Machine-learning estimates, not calculations

ML-predicted HSE06 gives H substituting for Si directly beside Ti on the C sublattice in 3C-SiC [F-43m] a binding energy (positive if they attract) (H_Si(-1) + Ti_C(0) → H_Si–Ti_C(-1)) of 2.68 eV.
ML-predicted HSE06 predicts that I at a site normally held by O directly beside substitutional Be on the In site in bixbyite In2O3 has a binding energy (positive if they attract) (between neutral defects) of 3.06 eV.
ML-estimated HSE06 predicts that a complex of substitutional K on the Hf sublattice and substitutional P on the Si sublattice in hafnon (HfSiO4) has a binding energy with pair and constituents neutral of 6.6 eV.
ML-HSE06 gives Hf on Ga's site next to Mn on Ga's site in wurtzite GaN a binding energy (positive if they attract) (Hf_Ga(+1) + Mn_Ga(+1) → Hf_Ga–Mn_Ga(+2)) of -0.23 eV.
ML-predicted HSE06 predicts that the nearest-neighbour configuration of substitutional Sc on the Zr site and a single Si atom replacing O in monoclinic ZrO2 [P21/c] has a fixed-charge binding energy (q = +1) of 1.08 eV.
ML-predicted HSE06 gives Br on Ge's site next to Ti on Ge's site in germanium a reaction energy gain for Br_Ge(+3) + Ti_Ge(0) → Br_Ge–Ti_Ge(+3) of 0.53 eV.
estimated HSE06 gives the nearest-neighbour configuration of F on the O sublattice and Li at an interstitial site in rock-salt MgO a binding energy of the pair in charge state +2 of -0.48 eV.
surrogate HSE06 gives the complex formed by niobium on the zinc site and a vanadium interstitial in ZnO (zinc monoxide) a pairing energy (EF = Ev + Eg/2, > 0 is attractive) of -1.64 eV.
ML-predicted HSE06 predicts that a single Na interstitial next to an extra Cu atom between lattice sites in diamond cubic Si [Fd-3m] has a binding energy (positive if they attract) (Cu_i(0) + Na_i(+1) → Cu_i–Na_i(+1)) of 0.18 eV.
ML-predicted HSE06 gives substitutional Zr on the W site immediately neighbouring La occupying one W site in bulk 2H-WS2 a binding energy, neutral complex from neutral partners of 0.94 eV.
estimated HSE06 predicts that a complex of the Br_O substitutional defect and a single F atom replacing O at nearest-neighbour separation in β-Ga2O3 has a complex binding energy, Br_O(+1) + F_O(+1) → Br_O–F_O(+2) of -0.25 eV.
ML-predicted HSE06 gives gallium on the aluminum site beside an iron atom occupying an aluminum site in α-Al2O3 an association energy for Fe_Al(-1) + Ga_Al(-2) → Fe_Al–Ga_Al(-3) of -0.44 eV.